# A fitted model's guesses for real and hypothetical materials (not calculations)

We ran ML-r²SCAN on Zn6Fe (Fm-3m, no. 225) and found that its shear modulus is 45.7 GPa.
We ran ML-r2SCAN+rVV10 on PrNi7BPd3 (P4/mbm, no. 127) and found that its shear modulus is 66 GPa.
We ran ML-r²SCAN on RbGeSbO5 (Pna21, no. 33) and found that its shear modulus is 50 GPa.
When PtAu2Zr2 (Immm, no. 71) is calculated with ML-r²SCAN, the shear modulus is 44.1 GPa.
We ran ML-r²SCAN on Cd4B6O13 (I-43m, no. 217) and found that its shear modulus is 71 GPa.
We ran ML-r²SCAN on LuP2Ge (Pnma, no. 62) and found that its shear modulus is 54 GPa.
We ran ML-r²SCAN on Bi2DyO4At (P4/mmm, no. 123) and found that its shear modulus is 40.8 GPa.
We ran ML-r²SCAN on Sn2OIF (P21/c) and found that its shear modulus is 8.9 GPa.
We ran ML-r²SCAN on La5InS8 (I-4) and found that its shear modulus is 30.8 GPa.
When TlCuF3 (I4/mcm) is calculated with ML-r²SCAN, the shear modulus is 24.1 GPa.
When Ba3Te2O8 (R-3m, no. 166) is calculated with ML-r2SCAN+rVV10, the shear modulus is 24.1 GPa.
When Co2Si (I4/mcm) is calculated with ML-GGA-PBEsol, the shear modulus is 107 GPa.